Q: What does ML-r²SCAN give for BaTa$_{2}$O$_{6}$ in #63?
A: The r2SCAN-BTE orientationally averaged lattice thermal conductivity at 300 K in the isotopically pure limit is 3.3 W/(m·K).

Task: estimate the ML-HSE result for the (110) FeSb$_{2}$O$_{6}$ surface in #2 (from the bulk band edges).
Answer: ionization energy 6.59 eV

Q: What does ML-r2SCAN+rVV10 give for IrGe(011) [Pnma] grown on La$_{2}$TiO$_{5}$(100) [Pnma], fit 3 (remark: this method failed a lab check)?
A: The interface separation energy is 1.39 J/m².

Task: estimate the ML-HSE result for Ca$_{3}$SeS$_{2}$ in #71.
Answer: predicted energy band gap 3.17 eV

Task: estimate the ML-r²SCAN result for GeSb6Te4Pb in P1.
Answer: room-temperature resistivity 78 micro-ohm cm

Q: What does ML-r2SCAN+U give for Co4TeMoO12 in P42/mnm?
A: The K$_{0}$ is 209 GPa.

Task: estimate the ML-r2SCAN+rVV10 result for the (10-10) SrMn$_{2}$Au$_{3}$ surface in #191.
Answer: surface formation energy 1.19 J/m²

Task: estimate the ML-r²SCAN result for amorphous Ge$_{0.08}$Si$_{0.36}$As$_{0.26}$Se$_{0.3}$ (remark: a learned potential made the glass).
Answer: static dielectric constant 10.9